Surrogate-model predictions

surrogate HSE06 run on monoclinic ZrO₂ in P2₁/c, no. 14, vacancy–antimony defect pair (v_Zr–Sb_Zr) finished: pair binding energy for (Sb_Zr-v_Zr)³⁻ formed from Sb_Zr⁺ + v_Zr⁴⁻ (energy cost of separating the pair) = 1.15 eV
surrogate HSE06 run on wurtzite GaN in P63mc, Al on Ga's site next to Nb on Ga's site finished: pair binding energy for (Al_Ga-Nb_Ga)²⁺ formed from Al_Ga⁰ + Nb_Ga²⁺ (energy cost of separating the pair) = 0 eV
surrogate HSE06 run on CuAu-type GaInAs₂, zinc–calcium defect pair (Zn_In–Ca_Ga), alloy with ordered site occupancy finished: pair binding energy for (Ca_Ga-Zn_In)²⁻ formed from Ca_Ga⁻ + Zn_In⁻ (energy cost of separating the pair) = -0.22 eV
ML-estimated HSE06 run on ZrSiO4 in I41/amd, Cd on Si's site next to Ti on Zr's site finished: pair binding energy for (Cd_Si-Ti_Zr)⁻ formed from Cd_Si⁻ + Ti_Zr⁰ (energy cost of separating the pair) = 0.57 eV
surrogate HSE06 run on monoclinic Ga₂O₃, zinc–phosphorus defect pair (Zn_Ga–P_O) finished: pair binding energy for (P_O-Zn_Ga)⁶⁺ formed from P_O⁵⁺ + Zn_Ga⁺ (energy cost of separating the pair) = 3.56 eV
surrogate HSE06 run on MgO in Fm3̄m, no. 225, hydrogen–hydrogen defect pair (Hᵢ–Hᵢ) finished: pair binding energy for (Hᵢ-Hᵢ)²⁺ formed from Hᵢ⁺ + Hᵢ⁺ (energy cost of separating the pair) = -0.08 eV
ML-HSE06 run on ZrHfO₄ in Pc, no. 7, antimony–manganese defect pair (Sb_Zr–Mn_Zr), alloy with ordered site occupancy finished: pair binding energy for (Mn_Zr-Sb_Zr)³⁻ formed from Mn_Zr²⁻ + Sb_Zr⁻ (energy cost of separating the pair) = -0.06 eV
ML-predicted HSE06 run on fluorite CaF₂, fluorine–titanium defect pair (Fᵢ–Ti_Ca) finished: pair binding energy for (Ti_Ca-Fᵢ)²⁺ formed from Ti_Ca²⁺ + Fᵢ⁰ (energy cost of separating the pair) = 0.25 eV
surrogate HSE06 run on alpha-Al₂O₃ in R3̄c, no. 167, nickel–beryllium defect pair (Niᵢ–Be_Al) finished: pair binding energy for neutral pair from neutral constituents (energy cost of separating the pair) = 4.37 eV
ML-HSE06 run on monoclinic HfO2 in P21/c, I on O's site next to interstitial Hf finished: pair binding energy for (I_O-Hfᵢ)⁴⁺ formed from I_O⁺ + Hfᵢ³⁺ (energy cost of separating the pair) = -0.33 eV
ML-predicted HSE06 run on bixbyite In2O3 in Ia-3, Be on In's site next to Ga on In's site finished: pair binding energy for Fermi level at the host's own trapped hole's level (energy cost of separating the pair) = 0.1 eV
ML-predicted HSE06 run on 4H-SiC in P6₃mc, no. 186, tin–gallium defect pair (Sn_C–Ga_Si) finished: pair binding energy for (Ga_Si-Sn_C)²⁺ formed from Ga_Si⁰ + Sn_C²⁺ (energy cost of separating the pair) = 1.27 eV
ML-predicted HSE06 run on wurtzite AlN in P63mc, Fe on Al's site next to a vacancy of Al finished: pair binding energy for neutral pair from neutral constituents (energy cost of separating the pair) = 0.27 eV
estimated HSE06 run on alpha-quartz SiO2 in P3221, S on O's site next to interstitial N finished: pair binding energy for (S_O-Nᵢ)⁰ formed from S_O⁰ + Nᵢ⁰ (energy cost of separating the pair) = 0.66 eV
ML-HSE06 run on C in Fd-3m, Si on C's site next to interstitial Cu finished: pair binding energy for (Si_C-Cuᵢ)⁻ formed from Si_C⁰ + Cuᵢ⁻ (energy cost of separating the pair) = 0.58 eV
ML-estimated HSE06 run on diamond-cubic Ge, cobalt–aluminum defect pair (Coᵢ–Al_Ge) finished: pair binding energy for Fermi energy at the conduction band edge (energy cost of separating the pair) = 0.5 eV